Q: What does ML-r²SCAN+rVV10 with HSE06 band edges give for single-layer WSe2/Fe(110) (remark: this method failed a lab check)?
A: The n-type barrier height is 0.8 eV.

Q: What does ML-r²SCAN+rVV10 with HSE06 band edges give for monolayer PdSe2 on Ga(010) (remark: this method failed a lab check)?
A: The n-type barrier height is 0.9 eV.

Task: estimate the ML-r²SCAN+rVV10 with HSE06 band edges result for single-layer ZrSe3/Re(10-10) (remark: this method failed a lab check).
Answer: n-type barrier height 0.2 eV

Task: estimate the ML-r²SCAN+rVV10 with HSE06 band edges result for single-layer ZrS2/Ni(111) (remark: this method failed a lab check).
Answer: n-type barrier height 0.5 eV

Task: estimate the ML-r²SCAN+rVV10 with HSE06 band edges result for single-layer MoSi2N4/RuAl(110) (remark: this method failed a lab check).
Answer: n-type barrier height 0.6 eV

Q: What does ML-r²SCAN+rVV10 with HSE06 band edges give for monolayer ZrS2 on Mg(10-10) (remark: this method failed a lab check)?
A: The n-type barrier height is 0.3 eV.

Q: What does ML-r²SCAN+rVV10 with HSE06 band edges give for single-layer MoSSe (S side down)/Sn(100) (remark: this method failed a lab check)?
A: The n-type barrier height is 0.3 eV.

Q: What does ML-r²SCAN+rVV10 with HSE06 band edges give for monolayer GaSe on Au(111) (remark: this method failed a lab check)?
A: The n-type barrier height is 1.0 eV.

Task: estimate the ML-r²SCAN+rVV10 with HSE06 band edges result for monolayer antimonene on Fe(100) (remark: this method failed a lab check).
Answer: n-type barrier height 1.0 eV

Task: estimate the ML-r²SCAN+rVV10 with HSE06 band edges result for single-layer BiOCl/PtTe (remark: this method failed a lab check).
Answer: n-type barrier height 0.1 eV

Task: estimate the ML-r²SCAN+rVV10 with HSE06 band edges result for single-layer BiOBr/As(01-12) (remark: this method failed a lab check).
Answer: n-type barrier height -0.2 eV

Task: estimate the ML-r²SCAN+rVV10 with HSE06 band edges result for single-layer h-BN/IrO2(110) (remark: this method failed a lab check).
Answer: n-type barrier height 4.0 eV